Rough figures, taken from calculations and perturbed at random.

In approximate DFT (r2SCAN), the pairing energy (> 0 is attractive) for (Sb$_\text{Sn}$-Zn$_\text{Sn}$)′ from Sb$_\text{Sn}^{•}$ + Zn$_\text{Sn}$′′ associated with Sb on Sn's site next to Zn on Sn's site in rutile SnO2 (P42/mnm) is 1.1 eV.
Next is the P impurity in Ir at T = 800 K, where approximate DFT (r2SCAN) puts the Gibbs free energy of grain boundary segregation at about -2.17 eV.
For a nearest-neighbor In$_\text{Ga}$–v$_\text{Ga}$ pair in beta-Ga$_{2}$O$_{3}$ (No. 12) (remark: In_Ga–v_Ga can rearrange into a lower defect; v_Ga can rearrange into a lower defect), we find the approximate hybrid DFT (HSE06) pairing energy (> 0 is attractive) for neutral defects to be -0.47 eV.
Approximate hybrid DFT (HSE06) pairing energy (> 0 is attractive) for neutral defects for P on Si's site next to interstitial C in 4H-SiC (P63mc): about 1.4 eV.
With approximate DFT (r2SCAN), the Gibbs free energy of grain boundary segregation for germanium in hexagonal close-packed cobalt at 550 K is -0.02 eV.
Within approximate r²SCAN+rVV10 with HSE06 band edges, the valence-band offset (SiC$_{2}$N$_{4}$ minus Sb$_{2}$S$_{3}$) for the cubic SiC$_{2}$N$_{4}$(110)/orthorhombic Sb$_{2}$S$_{3}$(100) interface comes to about -1.67 eV.
Question: For R-3m NiCl2(0001) on Cmcm BaZnOS(110), what is the conduction-band offset (NiCl$_{2}$ minus BaZnOS) in approximate r²SCAN+rVV10 with HSE06 band edges? Answer: -1.95 eV.
At the approximate DFT (r2SCAN) level, the segregation energy from bulk GaAs for Bi in place of As at the interface of AlAs on GaAs(001) (1.56×10¹⁴ per cm²) is about 0.0 eV.
Approximate DFT (r2SCAN) puts the band line-up shift (Si$_{0.5}$Ge$_{0.5}$ minus Si) for substitutional N on Ge or Si sites at the Si$_{0.5}$Ge$_{0.5}$/Si(001) interface (incorporated dose: 1.69x10^14 at/cm2) (remark: another sort of site lies lower; the alloy is an ordered stand-in) at about 0.0 eV.
Method: approximate r²SCAN (VASP, relaxed); property: electron SBH shift; structure: silicon contacted by amorphous Ti$_{0.50}$Si$_{0.50}$ (sample 14) with C in place of Si at site 4 of plane 3 (4 neighboring Si atoms); value: 0.06 eV.
The entry for HfSeS on ZrSSe records the approximate r²SCAN+rVV10 with HSE06 band edges conduction-band offset (HfSeS minus ZrSSe) as about 0.57 eV.
We report the approximate hybrid DFT (HSE06) migration energy for two-dimensional diffusion in the (0 0 1) plane for C interstitial migration in wurtzite OZn (q = +4) as 1.65 eV.
This section concerns O_N at the In$_{0.25}$Ga$_{0.75}$N/GaN(0001) interface (incorporated dose: 2.85x10^14 at/cm2), whose segregation energy from bulk GaN in approximate hybrid DFT (HSE06) is about -0.53 eV.
Here the (+/0) defect level above the top of the valence band for O$_\text{N}$ in h-BN (No. 194) is given by approximate hybrid DFT (HSE06) as 4.47 eV.
Using approximate DFT (r2SCAN), we find that the segregation energy from bulk Si$_{0.25}$Ge$_{0.75}$ for C in place of Ge or Si at the interface of Ge on Si0.25Ge0.75(001) (1.59×10¹⁴ per cm²) (remark: the alloy is an ordered stand-in) is 0.00 eV.
Density functional theory with approximate hybrid DFT (HSE06) puts the migration barrier for 3D percolation for Cr interstitial migration in ordered zinc-blende GeSi (q = +1, unpaired electrons: 5) at 0.66 eV.
In approximate PBE0, the pairing energy (> 0 is attractive) for (Be$_\text{Ga}$-N$_\text{O}$)$^{••••}$ from Be$_\text{Ga}^{×}$ + N$_\text{O}^{••••}$ associated with a nearest-neighbor Be$_\text{Ga}$–N$_\text{O}$ pair in monoclinic Ga$_{2}$O$_{3}$ (remark: Be_Ga–N_O(+4) has rearranged away from the named sites; Be_Ga–N_O(+4) may not be converged; the host may rearrange around Be_Ga–N_O(+4)) is about 2.34 eV.
If approximate DFT (r2SCAN) is used for W in hcp Co at 400 K, the resulting Gibbs free energy of grain boundary segregation is about -0.13 eV.
